Machine-learning estimates for known or invented materials

At the ML-RPBE level, the (111) surface of Hf2AuAs (P21/m) shows a RPBE adsorption energy of OH of -1.7 eV.
According to ML-RPBE, the (0001) surface of KPd (R-3m) has a RPBE adsorption energy of CO of -0.3 eV.
At the ML model of the study of adsorption in HSE06+D4 (starting from r2SCAN's structures) level, the (111) surface plane of Zr2Fe (I4/mmm, tetragonal) shows an adsorption energy of sulfur from HSE06 with the D4 dispersion correction of -3.9 eV.
At the ML model of the study of adsorption in HSE06 (starting from r2SCAN's structures) level, the (110) surface plane of Li2InAlTe4 (I-4, tetragonal) shows a CO adsorption energy (HSE06) of -0.4 eV.
At the ML model of the study of adsorption in HSE06 (starting from r2SCAN's structures) level, the (321) surface plane of La6AlWN2 (Pm-3, cubic) shows a hydrogen adsorption energy calculated with the HSE06 hybrid functional of -1.0 eV.
At the ML-RPBE level, the (110) surface plane of LaY8 (I4/mmm, tetragonal) shows an O adsorption energy (RPBE) of -3.4 eV.
According to ML-r²SCAN, the (111) surface plane of TbLu4Mg2Fe2Ge6 (P4/mmm, tetragonal) has a r2SCAN Ead(CO) of -2.0 eV.
At the ML model of the study of adsorption in HSE06 (starting from r2SCAN's structures) level, the (010) surface plane of RaIn15O24 (P2/c, monoclinic) shows a hydrogen adsorption energy calculated with the HSE06 hybrid functional of -2.6 eV.
According to ML-RPBE, the (100) surface plane of Li3Ag2Al5S10 (Pna2_1, orthorhombic) has a C adsorption energy (RPBE) of 4.4 eV.
According to ML-RPBE, the (11-1) surface of Ba3YAl2O8 (P2/c) has a C adsorption energy (RPBE) of 2.5 eV.
According to ML-BEEF-vdW, on RPBE's structures, the (001) surface plane of ThCoSeC (P4/nmm, tetragonal) has a N adsorption energy (BEEF-vdW) of 0.5 eV.
At the ML model of the study of adsorption in HSE06+D4 (starting from r2SCAN's structures) level, the (100) surface plane of LiSrGdSe3 (C2/m, monoclinic) shows a HSE06-D4 adsorption energy of CO of -0.5 eV.
At the ML-r²SCAN level, the (01-11) surface plane of SrGe4 (P-3m1, trigonal) shows an Ead of H using r²SCAN of -0.3 eV.
At the ML model of the study of adsorption in HSE06+D4 (starting from r2SCAN's structures) level, the (10-12) surface plane of AlZn2Ga5Pd2O15 (P6_3/mmc, hexagonal) shows an adsorption energy of fluorine from HSE06 with the D4 dispersion correction of -0.1 eV.
At the ML model of the study of adsorption in HSE06+D4 (starting from r2SCAN's structures) level, the (110) surface plane of Mo7Se6 (P-1, triclinic) shows an adsorption energy of hydrogen from HSE06 with the D4 dispersion correction of 0.1 eV.
According to ML-RPBE, the (131) surface plane of ZrPd6Al5 (Cmmm, orthorhombic) has a RPBE adsorption energy of OH of -1.1 eV.
At the ML-RPBE level, the (103) surface plane of VZn2In (P4/mmm, tetragonal) shows a H adsorption energy (RPBE) of -0.3 eV.
At the ML model of the study of adsorption in HSE06+D4 (starting from r2SCAN's structures) level, the (310) surface plane of Rh2Ir2In (P4/mbm, tetragonal) shows an adsorption energy of nitrogen from HSE06 with the D4 dispersion correction of -0.7 eV.
At the ML-r²SCAN level, the (110) surface plane of HgSc2O4 (Fd-3m, cubic) shows a r2SCAN Ead(CO) of -1.0 eV.
According to ML-RPBE, the (001) surface plane of ordered Hf0.8Ti0.2N (I4/m, tetragonal) has a C adsorption energy (RPBE) of 2.9 eV.
According to an ML model of the study of adsorption in HSE06+D4 (starting from r2SCAN's structures), the (110) surface of Au2RhIn (Fm-3m) has an adsorption energy of oxygen from HSE06 with the D4 dispersion correction of 1.5 eV.
At the ML-r²SCAN level, the (4-3-11) surface of VGa12 (R-3) shows an Ead of H using r²SCAN of 0.0 eV.
At the ML-RPBE level, the (100) surface plane of NiB3Pd2Au3 (Fddd, orthorhombic) shows a N adsorption energy (RPBE) of 0.5 eV.
According to an ML model of the study of adsorption in HSE06+D4 (starting from r2SCAN's structures), the (211) surface of Ti3Ge2 (P4/mbm) has an adsorption energy of oxygen from HSE06 with the D4 dispersion correction of -3.2 eV.